Estimated by a model fitted to DFT

{"compound": "NbPd3 (101) [I4/mmm]/Nb5Te4 (110) [I4/m]", "method": "estimated r2SCAN+rVV10", "W_sep [J m⁻²]": 2.4}
{"compound": "R-3m Y2C(0001) on Fm-3m Ag(111)", "method": "estimated r2SCAN+rVV10", "W_sep [J m⁻²]": 2.5}
{"compound": "ZrO2 (001) (tetragonal zirconia structure)–Zr (0001) interface", "method": "estimated r2SCAN+rVV10", "remark": "this method failed a lab check: a work of adhesion's change between two substrates", "W_sep [J m⁻²]": 2.6}
{"compound": "BaSnO3 (110) [Pm-3m]/CuAlO2 (01-12) [R-3m]", "method": "estimated r2SCAN+rVV10", "W_sep [J m⁻²]": 1.6}
{"compound": "P63/mmc Ta4AlC3(0001) on P-421c Pd4Se(001)", "method": "estimated r2SCAN+rVV10", "W_sep [J m⁻²]": 4.9}
{"compound": "NbAu2 (10-11) [P6/mmm]/W (110) [Pm-3n]", "method": "estimated r2SCAN+rVV10", "W_sep [J m⁻²]": 4.4}
{"compound": "ZrSi2 (001) [Cmcm]/PtCoO2 (0001) [R-3m]", "method": "estimated r2SCAN+rVV10", "W_sep [J m⁻²]": 6.1}
{"compound": "MgI2 (01-11) [P-3m1]/TlF (001) [Pbcm]", "method": "estimated r2SCAN+rVV10", "W_sep [J m⁻²]": 0.4}
{"compound": "Pm-3n Mo3Si(100) on Fm-3m TaN(100)", "method": "estimated r2SCAN+rVV10", "W_sep [J m⁻²]": 3.3}
{"compound": "Fd-3m TiW(110) [bcc (110)] on Pnnm OsSb2(010)", "method": "estimated r2SCAN+rVV10", "remark": "this method failed a lab check: work of separation", "W_sep [J m⁻²]": 3.2}
{"compound": "ZrMo2 (110) [Fd-3m]/MnS (100) [Fm-3m]", "method": "estimated r2SCAN+rVV10", "remark": "this method failed a lab check: work of separation", "W_sep [J m⁻²]": 2.4}
{"compound": "Pmmn Cu3Al(100) on P-421m BaTe3(100)", "method": "estimated r2SCAN+rVV10", "remark": "this method failed a lab check: work of separation", "W_sep [J m⁻²]": 1.5}